Values estimated by a neural network for known or invented materials

1. Ca2H10C5Br6N6 in P21: ML-hybrid DFT (HSE06) predicted band gap 5.31 eV
2. Rb₂CrO₃ in Cmc2₁: ML-hybrid DFT (HSE06) predicted band gap 3.23 eV
3. Na₂Ce₂O₂TeSe in P4mm: ML-hybrid DFT (HSE06) predicted band gap 2.81 eV
4. La₄ScAs₅ in Cmmm: ML-hybrid DFT (HSE06) predicted band gap 0.00 eV
5. ordered Ga₂Te₀.₂₅Se₀.₂₅S₀.₅C in Pc: ML-evGW0 predicted band gap 2.46 eV
6. YNbO₄ (yttrium niobate) in C2/m: ML-GW (G0W0@r²SCAN) predicted band gap 5.61 eV
7. Ce₂NiYO₄ in P2/m: ML-hybrid DFT (HSE06) predicted band gap 0.00 eV
8. Pb8Mo3S5O32 in P-1: ML-hybrid DFT (HSE06) predicted band gap 3.53 eV
9. KZrNb₅V₂O₂₀ in Cm: ML-hybrid DFT (HSE06) predicted band gap 3.54 eV
10. SrPtIr4O10 in P4/ncc: ML-hybrid DFT (HSE06) predicted band gap 0.00 eV
11. H₁₂N₃ClF₂ in R3m: ML-HSE06+D3 predicted band gap 7.21 eV
12. Tl₃Pd₄F₁₂ in P4₃32: ML-hybrid DFT (HSE06) predicted band gap 0.06 eV
13. SrMg14CoO16 in Pmmm: ML-hybrid DFT (HSE06) predicted band gap 4.30 eV
14. Li₂Sn(OH)₆ (lithium hexahydroxostannate) in P2₁/c: ML-hybrid DFT (HSE06) predicted band gap 5.96 eV
15. Li₄Cd₂Si₄Te₈Se₃ in C2/c: ML-hybrid DFT (HSE06) predicted band gap 2.44 eV
16. C8H6ClN3O2S4 in P-1: ML-hybrid DFT (HSE06) predicted band gap 2.14 eV
17. RbKBa2Br6 in R3: ML-hybrid DFT (HSE06) predicted band gap 5.68 eV
18. C₆H₁₀Br₂P₄ in P2₁/c: ML-hybrid DFT (HSE06) predicted band gap 4.00 eV
19. NiPtTeO₆ in P4₂nm: ML-hybrid DFT (HSE06) predicted band gap 2.30 eV
20. Al₆In₂Si₂Te₆S₇ in P1̄: ML-hybrid DFT (HSE06) predicted band gap 2.00 eV
21. ZnGa₂SnP₄ in I4̄2m: ML-HSE06+D3 predicted band gap 1.97 eV
22. CaAs₂O₆ in P6₃/mcm: ML-hybrid DFT (HSE06) predicted band gap 5.73 eV
23. Ce₂PuS₆ in Immm: ML-HSE06 with spin-orbit coupling predicted band gap 1.09 eV
24. Sr₃CoSbO₇ in Pmn2₁: ML-hybrid DFT (HSE06) predicted band gap 2.63 eV
25. Ac6Sc5Ti10Al9Te20Se30 in Ima2: ML-hybrid DFT (HSE06) predicted band gap 1.12 eV
26. MoO(OH) in Pmn2₁: ML-hybrid DFT (HSE06) predicted band gap 3.05 eV
27. ErPtSb in F4̄3m: ML-hybrid DFT (HSE06) (remark: 4f levels left out) predicted band gap 0.53 eV
28. Ag₂CoSe₂S₆ in C2/m: ML-hybrid DFT (HSE06) predicted band gap 0.00 eV
29. TiGaGeN₃ in Cc: ML-hybrid DFT (HSE06) predicted band gap 2.13 eV
30. NaCdZnAlO₄ in Pc: ML-hybrid DFT (HSE06) predicted band gap 3.36 eV
31. Dy₃AlNiHg₃Se₃S₇ in P1̄: ML-hybrid DFT (HSE06) (remark: 4f levels left out) predicted band gap 2.05 eV
32. SrZr6NbBrO8 in Pc: ML-hybrid DFT (HSE06) predicted band gap 0.04 eV